Compound, Symmetry, System, Theory, Remark, Result
amorphous Si72P13B9Y6 oxide, -, -, ML-DFT (r2SCAN), a learned potential made the glass, low-frequency dielectric constant 4.4
strontium copper molybdenum fluoride Sr3Cu6MoF22, "Cm, #8", -, ML-r²SCAN+U and HSE06, -, low-frequency dielectric constant 10
lithium magnesium tin telluride Li2MgSnTe4, "I-4, #82", (121) surface plane, ML-DFT (r2SCAN), -, surface energy per unit area 0.4 J m-2
2L-Sb2SeS2, -, -, ML-r²SCAN+rVV10, this method failed a lab check, separation energy per unit area 0.29 J m-2
chromium tin fluoride CrSnF7, "P2/c, #13", (010) surface plane, ML-r²SCAN+U+rVV10, -, ionization potential 8.9 eV
MnS3Cl, "Cmc2_1, #36", -, ML-HSE06+D3, -, heat of formation -0.6 eV atom⁻¹
In3Ga18Ag4Au2, C2/m, -, ML-DFT (PBEsol), -, bulk resistivity at room temperature 30 μΩ·cm
copper nickel cobalt sulfide CuNiCoS4, "Imma, #74", (001) surface plane, an ML model of the study of adsorption in HSE06+D4 (starting from r²SCAN's structures), -, S adsorption energy (HSE06+D4) 0.2 eV
titanium tantalum nitride Ti3TaN6, "P2_1/c, #14", -, ML-DFT (r2SCAN), -, B0 256 GPa
Si0.54P0.46O2.23 glass, -, -, ML-DFT (r2SCAN), a learned potential made the glass, low-frequency dielectric constant 4.3
Al(HPtO4)(H2PtO4)·H2O, "P2_1/c, #14", -, ML-r²SCAN+rVV10, -, hole effective mass mp* 4 m0
(01-12) Ba2Pd6BP surface, "R-3m, #166", -, ML-RPBE, -, surface energy per unit area 0.7 J m-2